1. calcium-ferrite-type Co₂CaO₄, vanadium incorporated on the Co sublattice: ML-r2SCAN with HSE06 band edges (remark: further charges may be stable) charge-state transition level (0/1+) referenced to the VBM 2.01 eV
2. MgCaAs₈ (space group P-1, No. 2): ML-r2SCAN meta-GGA electronic contribution to the dielectric constant from r2SCAN 12.7